Machine-learning estimates, not calculations

monoclinic Gd3BiO3(100) on orthorhombic PbBi2S4(001) by estimated r2SCAN+rVV10 => work of separation 1.19 J/m2
I4/mcm Ta2Si(211) on P63/mmc Co(10-11) by estimated r2SCAN+rVV10 => work of separation 4.64 J/m2
hexagonal NbSi2(10-11) on InSe(0001) [P6_3/mmc] by estimated r2SCAN+rVV10 (remark: this method failed a lab check: work of separation) => work of separation 0.55 J/m2
fluorite-type PtIn2(110) on tetragonal FePd(101) by estimated r2SCAN+rVV10 => work of separation 2.61 J/m2
trigonal La2O2Se(01-11) on trigonal MgI2(01-11) by estimated r2SCAN+rVV10 => work of separation 0.88 J/m2
cubic MgAu(110) on cubic SiC2N4(110) by estimated r2SCAN+rVV10 (remark: this method failed a lab check: work of separation) => work of separation 0.61 J/m2
cubic NiAl(110) on hexagonal Hf5Al3N(10-11) by estimated r2SCAN+rVV10 => work of separation 3.02 J/m2
tetragonal Ni3P(110) on antiperovskite Ti3InN(100) by estimated r2SCAN+rVV10 => work of separation 3.78 J/m2
I4/m Nb4N5(100) on Amm2 La4O4Se3(100) by estimated r2SCAN+rVV10 (remark: this method failed a lab check: work of separation) => work of separation 1.16 J/m2
C15 YRh2(110) on tetragonal Ti5Te4(100) by estimated r2SCAN+rVV10 => work of separation 1.83 J/m2
monoclinic NbSe3(10-1) on cubic Li2S(111) by estimated r2SCAN+rVV10 (remark: this method failed a lab check: work of separation) => work of separation 0.28 J/m2
I4/mmm MoSi2(110) on Pm-3m TiRu(100) by estimated r2SCAN+rVV10 => work of separation 4.6 J/m2